Estimated by a model fitted to DFT

compound  method  interfacial work of separation [J/m2]
Pm-3m PrMg(111) on P21/c MoO2(100)  ML-r2SCAN+rVV10  3.32
Fd-3m C(111) on Fm-3m GeTe(100)  ML-r2SCAN+rVV10  3.03